Surrogate-model predictions for possibly hypothetical materials (not calculations)

| Compound | Space group | System | Method | Result |
|---|---|---|---|---|
| ordered Hf0.75Zr0.25N(0001) slab | R-3m | - | ML-r2SCAN | ΔE_H* (r2SCAN) -1.36 eV |
| ZrTiN2 | Pnma | (112) surface | an ML model of the study of adsorption in HSE06 (starting from r²SCAN's structures) | DFT-HSE06 adsorption energy of atomic hydrogen -0.92 eV |
| SrV2O6(001) slab | Pnma | - | an ML model of the study of adsorption in HSE06+D4 (starting from r²SCAN's structures) | adsorption energy ΔE_S calculated with HSE06+D4 1.09 eV |
| Al12Pb(111) slab | I4/mmm | - | an ML model of the study of adsorption in HSE06+D4 (starting from r²SCAN's structures) | adsorption energy ΔE_H calculated with HSE06+D4 -0.14 eV |
| RbV2N | P4/nmm | (001) surface | ML-RPBE | N adsorption energy (RPBE) 0.99 eV |
| YNiCo(130) slab | Cmcm | - | ML-BEEF-vdW, on RPBE's structures | ΔE_CO* (BEEF-vdW) -2.20 eV |
| TlGaAs2(112) slab | P-4m2 | - | ML-r2SCAN | ΔE_N* (r2SCAN) 1.48 eV |
| CsTi3Mo10S26(21-30) slab | P6_3/m | - | ML-RPBE | H adsorption energy (RPBE) -0.62 eV |